Machine-learning estimates, not calculations

hexagonal La2O3, complex of a C atom occupying an O site and a P_La substitution by estimated HSE06 -> binding energy of the pair in charge state +2 2.1 eV
quartz (SiO2) [#154], N interstitial paired with a vanadium interstitial by ML-predicted HSE06 -> pair binding energy for (N_i–vanadium_i)^{1-} formed from N_i^{1-} + vanadium_i^{0} (> 0 is attractive) 1.03 eV
zinc-blende AlAs, F_As-S_As pair by ML-HSE06 -> binding energy for all-neutral constituents 0.99 eV
zinc-blende SiGe [F-43m], complex of a Ba atom occupying a Ge site and Nb on the Ge site, an ordered alloy by ML-HSE06 -> fixed-charge binding energy for Ba_Ge(0) + Nb_Ge(+1) → Ba_Ge–Nb_Ge(+1) 0.57 eV
HfZrO4 [Pc], Ta-on-Zr substitution paired with the Mg-on-Hf substitution at nearest-neighbour distance, an ordered alloy by estimated HSE06 -> reaction energy gain for Mg_Hf(-2) + Ta_Zr(+1) → Mg_Hf–Ta_Zr(-1) 0.48 eV
rutile TiO2, Ga_Ti-Cr_i complex by ML-estimated HSE06 -> binding energy in the neutral charge state 3.11 eV
wurtzite GaN, complex of a Sc atom occupying a Ga site and interstitial Cl by surrogate HSE06 -> binding energy for Sc_Ga(0) + Cl_i(-1) → Sc_Ga–Cl_i(-1) 0.66 eV
4H-SiC [P63mc], Ga substituting for C paired with an O atom at an interstitial site by ML-estimated HSE06 -> stabilization energy of the pair in Ga_C(+1) + O_i(0) → Ga_C–O_i(+1) 1.52 eV
diamond, nearest-neighbor pair of a K interstitial and Sn replacing a C atom by ML-estimated HSE06 -> energy gain upon Sn_C(0) + K_i(+1) + 2 e⁻ → Sn_C–K_i(-1) 0.3 eV
zinc-blende InP [F-43m], S_P-K_i complex by ML-HSE06 -> complex binding energy for total charge 0 -0.35 eV
MgO [Fm-3m], one N atom in place of a host O atom paired with the In-on-Mg substitution at nearest-neighbour distance by estimated HSE06 -> binding energy (positive if they attract) (In_Mg(+1) + N_O(0) → In_Mg–N_O(+1)) 0.15 eV
diamond cubic Si [Fd-3m], As_Si-Pd_Si complex by surrogate HSE06 -> binding energy for all-neutral constituents 1.06 eV
c-In2O3, Si on In's site next to interstitial C by ML-estimated HSE06 -> binding energy of the +3 complex 1.27 eV
α-Al2O3, complex of the Al vacancy and the Cu interstitial at nearest-neighbour separation by surrogate HSE06 -> complex binding energy with E_F at the valence band's top 0.18 eV
diamond-cubic Ge [Fd-3m], complex of Cl substituting for Ge and Pt in place of one Ge atom by ML-estimated HSE06 -> fixed-charge binding energy for Cl_Ge(+1) + Pt_Ge(-1) → Cl_Ge–Pt_Ge(0) 1.75 eV
m-HfO2, Be_i interstitial next to a Cu_i interstitial by ML-estimated HSE06 -> binding energy of the complex formed via Be_i(0) + Cu_i(+1) → Be_i–Cu_i(+1) 0.6 eV
CaF2 [Fm-3m], interstitial N atom directly beside interstitial H by surrogate HSE06 -> Fermi-level-dependent binding energy at mid-gap 2.13 eV
cubic BAs, C_As-Sb_B complex by ML-estimated HSE06 -> stabilization energy of the pair in C_As(-1) + Sb_B(0) → C_As–Sb_B(-1) 1.04 eV
sphalerite ZnTe, complex of a Mo_Zn substitution and substitutional P on the Zn sublattice by ML-estimated HSE06 -> binding energy for all-neutral constituents 0.29 eV
zinc-blende ZnS, nearest-neighbour pair of a single Na interstitial and Cl on the S sublattice by ML-HSE06 -> charge-neutral pair binding energy -0.05 eV
bulk 2H-MoS2, Fe at an interstitial site adjacent to the S vacancy by surrogate HSE06 -> energy gain upon v_S(0) + Fe_i(+1) → v_S–Fe_i(+1) 1.59 eV
InGaZnO4 [P2/m], first-neighbour pair formed by one S atom in place of a host O atom and an extra F atom between lattice sites, an ordered alloy by ML-predicted HSE06 -> pair binding energy at total charge -1 0.32 eV
α-SnO [P4/nmm], nearest-neighbor pair of a C interstitial and a missing O atom by ML-HSE06 -> binding energy of the complex formed via v_O(0) + C_i(+2) → v_O–C_i(+2) 1.55 eV
bulk hexagonal BN, complex of B on the N sublattice and Fe on the B sublattice at nearest-neighbour separation by ML-HSE06 -> energy gain upon B_N(0) + Fe_B(-1) → B_N–Fe_B(-1) 2.12 eV
2H-WSe2, single S atom replacing Se next to La at a site normally held by W by ML-predicted HSE06 -> binding energy with the Fermi level at the conduction band's bottom 0.25 eV
cuprite (Cu2O), N occupying one O site next to a single Sn atom replacing Cu by ML-HSE06 -> fixed-charge binding energy (q = 0) 1.07 eV
wurtzite AlN, complex of Ni replacing an Al atom and an Al vacancy by estimated HSE06 -> neutral-state association energy 0.66 eV